crystal & symmetry & theory & result \\
\hline
La$_3$Cu$_4$Ag$_4$Pd & P$\bar{6}$2c, #190 & ML-r2SCAN & Poisson ratio 0.379 \\
NaLiAl$_2$In$_8$Se$_{16}$ & I$\bar{4}$, #82 & ML-r2SCAN+rVV10 and r2SCAN & largest longitudinal e 0.27 C/m² \\
Co$_2$RhBi$_3$ & P6$_3$/mcm, #193 & ML-r2SCAN+rVV10 & magnetisation 0.047 T \\
SrCu$_3$Rh$_4$ & Fmmm, #69 & ML-r2SCAN & lowest plasma frequency 2.30 eV \\